Estimates for ideal, clean interfaces

ML-estimated r²SCAN+rVV10 gives P63/mmc Hf2S(0001) on Fm-3m Au(111) a work of separation of 3.93 J/m^2.
ML-estimated r²SCAN+rVV10 predicts that a GaAs(100)/Si₃Ge(210) [diamond structure (310)] stack has a work of separation of 1.95 J/m^2.
ML-estimated r²SCAN+rVV10 predicts that a TmOI(001)/Cu₃TaSe₄(100) stack has a work of separation of 0.46 J/m^2.
ML-estimated r²SCAN+rVV10 gives C2/c BiO2(100) on F-43m SiGe(110) a work of separation of 1.86 J/m^2.
ML-estimated r²SCAN+rVV10 gives an YB₂(10-11)/LuMg(110) stack a work of separation of 2.24 J/m^2.
ML-estimated r²SCAN+rVV10 predicts that a HoTl(111)/TbHg(110) stack has a work of separation of 2.1 J/m^2.
ML-estimated r²SCAN+rVV10 gives a ThIr₅(0001)/Nb₆C₅(11-1) stack a work of separation of 4.71 J/m^2.
ML-estimated r²SCAN+rVV10 gives a CoAl(111)/MnPS₃(001) stack (remark: this method failed a lab check: work of separation) a work of separation of 1.94 J/m^2.
ML-estimated r²SCAN+rVV10 predicts that an AuSn(0001)/HfN(100) stack has a work of separation of 1.91 J/m^2.
ML-estimated r²SCAN+rVV10 gives P6222 NbGe2(0001) on Fm-3m ThN(100) a work of separation of 2.25 J/m^2.
ML-estimated r²SCAN+rVV10 predicts that a Ca₂ZnN₂(001)/rhombohedral GeTe(11-20) stack has a work of separation of 0.56 J/m^2.
ML-estimated r²SCAN+rVV10 gives Fm-3m Cu(110) on Pnma SrZrO3(001) (remark: this method failed a lab check: work of separation) a work of separation of 1.19 J/m^2.
ML-estimated r²SCAN+rVV10 gives a Nd(0001)/ScGe(001) stack a work of separation of 2.02 J/m^2.
ML-estimated r²SCAN+rVV10 predicts that a PrAlO₃(11-20)/AlSb(110) stack has a work of separation of 1.21 J/m^2.
ML-estimated r²SCAN+rVV10 predicts that P-6m2 TaN(10-10) on Pmna PdP2O6(010) (remark: this method failed a lab check: work of separation) has a work of separation of 1.11 J/m^2.
ML-estimated r²SCAN+rVV10 gives a NbPd₃(001)/SrGa₄(101) stack a work of separation of 3.16 J/m^2.
ML-estimated r²SCAN+rVV10 gives a Bi₂Te₃(0001)/In₆S₇(101) stack a work of separation of 0.23 J/m^2.
ML-estimated r²SCAN+rVV10 gives a Na(110)/W₅Si₃(101) stack a work of separation of 1.49 J/m^2.
ML-estimated r²SCAN+rVV10 gives a CoSi₂(111)/YNi₂(111) stack a work of separation of 3.69 J/m^2.
ML-estimated r²SCAN+rVV10 gives a BiInO₃(100)/BAs(110) stack a work of separation of 1.83 J/m^2.
ML-estimated r²SCAN+rVV10 gives P42/mnm CrO2(100) on Fm-3m CaTe(100) (remark: this method failed a lab check: work of separation) a work of separation of 1.3 J/m^2.
ML-estimated r²SCAN+rVV10 gives Pm-3m Ti3AlN(111) on P3121 GeO2(10-10) (remark: this method failed a lab check: work of separation) a work of separation of 3.96 J/m^2.
ML-estimated r²SCAN+rVV10 gives P63/mmc Ti2GaC(0001) on P63/mmc Ru(10-10) a work of separation of 5.85 J/m^2.
ML-estimated r²SCAN+rVV10 gives an A15 W(110)/Co₂MnGa(110) stack a work of separation of 4.87 J/m^2.